Estimates for ideal, clean interfaces

Within estimated r2SCAN+rVV10, a CsCl-type NdCd(110)/tetragonal FePd(001) stack is found to have an interface separation energy of 2.98 J m⁻².

Within estimated r2SCAN+rVV10, an orthorhombic Ti₃B₄(001)/hexagonal VP(101̄0) stack is found to have an interface separation energy of 3.05 J m⁻².

the interface between Al₃Sc(111) and NiGe(111) (MnP structure) was studied in estimated r2SCAN+rVV10 (remark: this method has passed no lab check, and failed one on pairs that react), where its work of interfacial separation per unit area equals 2.36 J m⁻².

the interface between Cu(111) and ZrC(110) (rock salt structure) was studied in estimated r2SCAN+rVV10 (remark: this method has passed no lab check, and failed one on pairs that react), where its work of interfacial separation per unit area equals 3.37 J m⁻².

a cubic ThN(110)/rock-salt LaBi(100) stack was studied in estimated r2SCAN+rVV10, where its interface separation energy equals 1.12 J m⁻².

a fcc Co(110)/CsCl-type NdCd(110) stack was studied in estimated r2SCAN+rVV10, where its interface separation energy equals 3.18 J m⁻².

Within estimated r2SCAN+rVV10, a cubic SrHg(111)/cubic YPt₃(111) stack is found to have an interface separation energy of 2.5 J m⁻².

P63/mmc Ti2GaC(0001) on Fm-3m PtIn2(111) was studied in estimated r2SCAN+rVV10, where its interface separation energy equals 2.94 J m⁻².

Pm-3m LaPd3(111) on P-3m1 CaMg2N2(0001) was studied in estimated r2SCAN+rVV10 (remark: this method failed a lab check: work of separation), where its interface separation energy equals 1.49 J m⁻².

Pm-3m ZrRu(111) on Fd-3m Pd13Te3(111) was studied in estimated r2SCAN+rVV10, where its interface separation energy equals 4.52 J m⁻².

Within estimated r2SCAN+rVV10, a trigonal ZrTe₂(0001)/tetragonal Hf₃Te₂(001) stack is found to have an interface separation energy of 0.33 J m⁻².

Pmmn CuTe(001) on Pnma SrH2(100) was studied in estimated r2SCAN+rVV10 (remark: this method failed a lab check: work of separation), where its interface separation energy equals 0.34 J m⁻².

Within estimated r2SCAN+rVV10, Pnma FeB(210) on I-4 Zr3Te(100) is found to have an interface separation energy of 2.85 J m⁻².

a hcp Er(101̄0)/tetragonal WB(001) stack was studied in estimated r2SCAN+rVV10, where its interface separation energy equals 3.77 J m⁻².

a cubic CoSi(110)/fcc Ni(100) stack was studied in estimated r2SCAN+rVV10, where its interface separation energy equals 4.17 J m⁻².

Within estimated r2SCAN+rVV10, Ce(001) on B-ended YB2(0001) (aluminium diboride structure) (remark: this method has passed no lab check, and failed one on pairs that react) is found to have a work of interfacial separation per unit area of 5.86 J m⁻².

P63/mmc PtSn(10-10) on Fm-3m TbAs(100) was studied in estimated r2SCAN+rVV10, where its interface separation energy equals 1.16 J m⁻².

Within estimated r2SCAN+rVV10, the interface between CuPd(110) and Ga₂O₃(100) (β-gallia structure) (remark: this method failed a lab check: a work of adhesion's change between two substrates) is found to have a work of interfacial separation per unit area of 0.97 J m⁻².

Within estimated r2SCAN+rVV10, a cubic ScB₁₂(110)/cubic ScPtSb(110) stack (remark: this method failed a lab check: work of separation) is found to have an interface separation energy of 2.66 J m⁻².

a cubic LaSe(100)/tetragonal Ni₃P(100) stack was studied in estimated r2SCAN+rVV10, where its interface separation energy equals 2.34 J m⁻².

Within estimated r2SCAN+rVV10, a hexagonal AlB₂(0001)/tetragonal CuAu(001) stack is found to have an interface separation energy of 3.25 J m⁻².

the interface between Tl(0001) and B-terminated MgB₂(0001) (aluminium diboride structure) was studied in estimated r2SCAN+rVV10 (remark: this method has passed no lab check, and failed one on pairs that react), where its work of interfacial separation per unit area equals 1.94 J m⁻².

a cubic AlAs(110)/orthorhombic RuGa₂(001) stack was studied in estimated r2SCAN+rVV10, where its interface separation energy equals 1.62 J m⁻².

Within estimated r2SCAN+rVV10, a tetragonal Nb₅Te₄(110)/tetragonal Y₂BiO₂(101) stack is found to have an interface separation energy of 0.78 J m⁻².

Within estimated r2SCAN+rVV10, a fcc Cu(110)/hcp Tl(101̄1) stack is found to have an interface separation energy of 1.85 J m⁻².

Pn-3m SiC2N4(100) on Fm-3m LuN(100) was studied in estimated r2SCAN+rVV10, where its interface separation energy equals 0.97 J m⁻².

a cubic BaMoO₃(100)/orthorhombic ZrPtGe(001) stack was studied in estimated r2SCAN+rVV10, where its interface separation energy equals 1.97 J m⁻².

a cubic AcH₂(111)/trigonal SrMg₂Sb₂(0001) stack was studied in estimated r2SCAN+rVV10 (remark: this method failed a lab check: work of separation), where its interface separation energy equals 0.89 J m⁻².

Within estimated r2SCAN+rVV10, Im-3m Nb(100) on P42/mnm Bi2MgO6(110) (remark: this method failed a lab check: work of separation) is found to have an interface separation energy of 8.16 J m⁻².

a cubic ScB₁₂(110)/tetragonal ZrO₂(100) stack was studied in estimated r2SCAN+rVV10 (remark: this method failed a lab check: work of separation), where its interface separation energy equals 2.77 J m⁻².

a hexagonal PdTe(101̄0)/double perovskite Ca₃WO₆(101̄) stack was studied in estimated r2SCAN+rVV10 (remark: this method failed a lab check: work of separation), where its interface separation energy equals 0.6 J m⁻².

Within estimated r2SCAN+rVV10, a cubic YZn(111)/bcc V(110) stack is found to have an interface separation energy of 3.26 J m⁻².